# A fitted model's guesses (not simulated directly)

We ran ML-r2SCAN on the (001) surface of Lu4AlInMoOs in P4/mmm and found that its surface energy γ is 1.3 J m⁻². When the (001) facet of NaBiScSbO$_6$ in P2$_1$, monoclinic is calculated with ML-r2SCAN, the surface energy γ is 1.0 J m⁻².